Within ML-r²SCAN+rVV10 with HSE06 band edges, tetragonal MgGeP₂(110) with a cubic ErMg(100) overlayer (remark: this method failed a lab check; 4f levels left out) is found to have an electron barrier of 0.7 eV.

amorphous Zr63La37 oxide was studied in ML-r²SCAN (remark: a learned potential made the glass), where its static dielectric constant equals 25.

Within ML-r²SCAN+rVV10, glassy Sn₁₉Si₉.₃In₄.₈Zn₁.₄O₆₅.₄ (remark: a learned potential made the glass) is found to have a density of 5.4 g/cm³.

Within ML-HSE, the GeIn₂Se (001) surface (I4̄2d) (from the bulk band edges) is found to have an ionization potential of 4.9 eV.

the barium zinc molybdenum oxide Ba₃ZnMo₂O₉ (C2) was studied in ML-r²SCAN+U, where its electron effective mass equals 2.4 m_e.

Within ML-r²SCAN+rVV10 with HSE06 band edges, tetragonal HgCdTe₂(001) [zincblende (100)] with an orthorhombic ZrSi₂(001) overlayer (remark: this method failed a lab check) is found to have an electron barrier of -0.2 eV.

In0.3125Ga0.6875As0.9375P0.0625/In0.75Al0.25P on GaAs(001) was studied in ML-HSE06+SOC (remark: this method failed a lab check), where its hole barrier from the first layer into the second equals 0.6 eV.

Within ML-HSE, a F_O center in AsO₄Y (I4₁/amd) (remark: further charges may be stable) is found to have a transition level above valence band (0/-1) of 3.7 eV.

Within ML-r²SCAN, the (101) surface of CoAg4Pd2Au3 (Pmmn) is found to have an adsorption energy of H2O by r2SCAN of -0.4 eV.

glassy B₂₃.₇Si₁₇.₄Al₁.₃O₂₈.₂N₂₉.₄ was studied in ML-r²SCAN (remark: a learned potential made the glass), where its static dielectric constant equals 5.1.

Within ML-r²SCAN+D3, glassy silicon-arsenic-tellurium-selenium (7 at.% Si, 39 at.% As, 13 at.% Te and 41 at.% Se) (remark: a learned potential made the glass) is found to have a formation energy of 0.0 eV/atom.

orthorhombic MgTi₂O₅(001) on a cubic RbGeI₃(110) substrate was studied in ML-r²SCAN+rVV10 (remark: this method failed a lab check), where its work of separation equals 0.3 J/m².

Within ML-r²SCAN, the crystalline Ta₃NbN₄–a-Al₂O₃ interface (remark: a learned potential made the glass; this method failed a lab check) is found to have an effective work function of 5.0 eV.

As on Te's site in GaTe (R3m) was studied in ML-r²SCAN+rVV10 with HSE06 band edges (remark: further charges may be stable), where its transition level above valence band (0/-1) equals 0.0 eV.

a Zr₃In/ZnO(0001) stack was studied in ML-r²SCAN, where its interface energy equals -5.7 J/m².

Within ML-r²SCAN+U, Na2FeO3 (P21/c) is found to have an estimated band gap of 1.1 eV.

Within ML-r²SCAN+U, the sodium manganese palladium fluoride Na₉MnPd₂F₂₁ (Pbcn) is found to have an electron effective mass of 20 m_e.

Within ML-GGA-PBEsol, Y2Cu2GeSi (P-6m2) is found to have a resistivity at 300 K of 37 μΩ cm.

melt-quenched amorphous copper-tungsten-zirconium (75 at.% Cu, 20 at.% W and 5 at.% Zr) was studied in ML-r²SCAN (remark: a learned potential made the glass), where its density equals 11.2 g/cm³.

A neutral V_O center in AgNbO₈Sb₂ (P1̄) (oxygen-rich environment) was studied in ML-r²SCAN, where its formation energy equals 2.5 eV.

Within ML-r²SCAN, glassy Si₂₀.₇B₇P₄.₆Li₂.₈O₆₄.₉ (remark: a learned potential made the glass) is found to have a static dielectric constant of 4.1.

Within ML-r²SCAN+rVV10 with HSE06 band edges, rhombohedral Sr₂NI(101̄1) grown on rhombohedral KLaO₂(101̄4) is found to have a valence offset (film less substrate) of 0.8 eV.

Within ML-r²SCAN+rVV10, glassy Y₁₄.₈Zr₁₁Ta₈.₆O₆₅.₆ (remark: a learned potential made the glass) is found to have a density of 6.2 g/cm³.

P-3m1 Sm2O2S(01-11) on F-43m TiPtGe(110) was studied in ML-r²SCAN+rVV10 with HSE06 band edges (remark: 4f levels left out), where its valence offset (film less substrate) equals -2.3 eV.